Estimates, from a fitted model

Each compound, then its ML-estimated unit-cell parameter c [ångströms]
Mg₁₇Pr₂ [P6₃/mmc] | 8.30
Pb₃Ca₅Ag [P6₃/mcm] | 8.81
NaCeSb₂ [P4/nmm] | 12.23
Re0.79Mo0.21O3 [P4/nmm] | 5.49
CaCo₁.₆₆₄Ni₀.₂₀₆As₁.₉₈P₀.₀₂ [I4/mmm] | 10.62
CsSr3RuO6 [R-3c] | 14.06
Sr3Co0.63Ir1.37O6 [R-3c] | 12.82
ErZr₂H₄ [I4/mcm] | 6.24
Cu₂CeC₂ [P4/mbm] | 6.67
ScEuSi₄ [P6/mmm] | 6.85
Y₆RbSe₇ [R3̄] | 13.48
PbHf₀.₅Ti₀.₅Fe₀.₀₀₉O₃ [P4mm] | 5.29
Lu12Re4Sn [I4/mmm] | 8.18
Y2FeIn4Ge2 [I4/mmm] | 15.37
Gd2CdGe2 [P4/mbm] | 4.280
Ca₂NBr [R3̄m] | 22.83